Surrogate-model predictions

α-quartz SiO2 (P3221), Ca_Si-Hf_Si complex
functional: estimated HSE06
remark: shallow levels aren't counted
thermodynamic charge transition level (0/-1) from the valence band: 3.06 eV

B4 ZnO, nearest-neighbor pair of P at an O site and F replacing an O atom
functional: ML-predicted HSE06
energy gain upon F_O(+1) + P_O(+1) → F_O–P_O(+2): -0.26 eV

3C-SiC, oxygen in place of one silicon atom beside substitutional boron on the silicon sublattice
functional: surrogate HSE06
pair binding energy at total charge -1: 0.43 eV

CaF2 (Fm-3m), migration of interstitial B, fluorite-type, charge +1
functional: ML-estimated r2SCAN
migration barrier: 0.9 eV

2H-WSe2 (P63/mmc), Nb on W's site next to interstitial vanadium (V, which isn't a vacancy)
functional: surrogate HSE06 hybrid DFT
binding energy E$_b$ ((Nb$_{W}$–vanadium$_{i}$)$^{•}$ formed from Nb$_{W}$′ + vanadium$_{i}^{••}$, positive = bound): 0.89 eV

HfO2 (Pca21), Se on O's site next to Zr on Hf's site
functional: ML-estimated HSE06
complex binding energy, Se_O(+2) + Zr_Hf(0) → Se_O–Zr_Hf(+2): 0.06 eV

β-Ga2O3 (C2/m), Hf_Ga substitutional defect as a nearest neighbour of Fe on the Ga sublattice
functional: ML-predicted HSE06
neutral complex dissociation energy: 1 eV

zinc-blende ZnSe, Ge on the Zn sublattice adjacent to the S_Se substitutional defect
functional: ML-HSE06
remark: shallow levels aren't counted
position of the +2/0 level above the VBM: 1.29 eV

h-BN (P63/mmc), one Mn atom in place of a host B atom next to substitutional Be on the B site
functional: ML-estimated HSE06
fixed-charge binding energy for Be_B(-1) + Mn_B(0) → Be_B–Mn_B(-1): 0.37 eV

MgO (Fm-3m), nearest-neighbor pair of a B atom occupying a Mg site and Ag substituting for Mg
functional: ML-predicted HSE06
remark: shallow levels aren't counted
position of the -1/-2 level above the VBM: 6.4 eV

anatase TiO2, first-neighbour pair formed by Li on the Ti sublattice and Li on the Ti sublattice
functional: ML-HSE06
fixed-charge binding energy for Li_Ti(0) + Li_Ti(0) → Li_Ti–Li_Ti(0): 1.22 eV

zircon-type ZrSiO4, nearest-neighbor pair of tungsten replacing a silicon atom and bromine at an oxygen site
functional: surrogate HSE06
remark: shallow levels aren't counted
-2/-3 level relative to the VBM: 6.32 eV